A fitted model's guesses (not first-principles results).

[ML-r2SCAN meta-GGA] NiYGe in Pnma: resistivity at 300 K = 41.0 μΩ cm
[ML-r²SCANh] AuCuS in Cmme: electronic permittivity = 7.81
[ML-r²SCAN+rVV10] KSr2GdBr8 in P-1: mean electron effective mass = 47 electron masses
[ML-r2SCAN meta-GGA] Hf7MoO16 in Fm-3m: formation energy = -3.54 eV per atom
[ML-r2SCAN meta-GGA] In6Mg5Y in Immm: estimated band gap = 0.00 eV
[ML-r2SCAN meta-GGA] amorphous SiO2/HfO2 with an oxide layer of Ra, at 3.6×10¹⁴ cations/cm² (remark: a learned potential made the glass; this method failed a lab check; the HfO2 is largely crystalline): threshold shift = -1.120 V
[ML-r²SCAN+rVV10] RbTa3O(110) slab in Pm-3m: work function = 2.69 eV
[ML-r²SCAN+U] ZrBiSbO6 in P312: bulk modulus = 144 GPa